Surrogate-model predictions

At the estimated HSE level, the (Cᵢ–O_C) defect complex in diamond (C) (remark: shallow levels aren't counted) shows an E(2−/−) - E_VBM of 5.13 eV.
At the estimated HSE level, F on S's site next to interstitial O in 2H-MoS2 (P63/mmc) (remark: shallow levels aren't counted) shows an acceptor ionization energy (−/0) of 1.23 eV.
At the ML-HSE level, vanadium migration by the interstitial mechanism in Cu2O (Pn-3m) (cuprite, charge +2) shows a migration barrier of 0.79 eV.
At the ML-predicted HSE level, the (Cuᵢ–C_La) defect complex in hexagonal La₂O₃ shows an E_bind for C_La⁴⁻ + Cuᵢ⁻ -> (C_La-Cuᵢ)⁵⁻ (isolated defects minus complex) of 2.2 eV.
According to surrogate HSE, the (Feᵢ–Sn_In) defect complex in zincblende InP (F4̄3m, cubic) has an E_bind for Sn_In⁺ + Feᵢ⁰ -> (Sn_In-Feᵢ)⁺ (isolated defects minus complex) of 0.04 eV.
According to surrogate HSE, the (V_Si–F_Si) defect complex in diamond cubic Si (Fd3̄m, cubic) has an E_bind for F_Si⁰ + V_Si⁻ -> (F_Si-V_Si)⁻ (isolated defects minus complex) of 3.1 eV.
At the surrogate HSE level, the (Y_Ti–Sn_Ti) defect complex in anatase (TiO₂) (remark: shallow levels aren't counted) shows an acceptor ionization energy (−/0) of 0.98 eV.
At the ML-estimated HSE level, the (N_Al–C_Al) defect complex in wurtzite AlN shows an E_bind for C_Al⁻ + N_Al²⁻ -> (C_Al-N_Al)³⁻ (isolated defects minus complex) of 2.75 eV.
According to surrogate HSE, the (K_Si–Cl_O) defect complex in ZrSiO₄ (I4₁/amd, tetragonal) (remark: shallow levels aren't counted) has an acceptor ionization energy (−/0) of 2.39 eV.
According to ML-HSE, the (Naᵢ–Ba_Al) defect complex in sapphire (Al₂O₃) has an E_bind for neutral defects (isolated defects minus complex) of 7.21 eV.
According to surrogate HSE, the (S_O–B_Hf) defect complex in m-HfO₂ (remark: shallow levels aren't counted) has an E(3−/2−) - E_VBM of 5.53 eV.
At the ML-r²SCAN level, migration of the Cr interstitial in wurtzite BeO (P6₃mc, hexagonal) (q=+2) shows a migration barrier of 1.88 eV.